compound & symmetry & case & functional & result \\
\hline
kagome-staircase manganese orthovanadate & - & at 300 K & ML-r2SCAN & Λ_median of heat-carrying phonons 38 nm \\
TcAgCsCl₆ & P3̄1c & - & ML-r²SCAN+rVV10 & conduction-band effective mass parallel to the ab plane 12.1 m_0 \\
Al₃AgSb₂S₂ & P4̄m2 & - & ML-r²SCAN+rVV10 & average phonon frequency 210 cm-1 \\
TaRu(101) (P4/mmm) grown on TaC(100) (Fm3̄m) & - & - & ML-r²SCAN+rVV10 & contact potential V_c 1.06 eV \\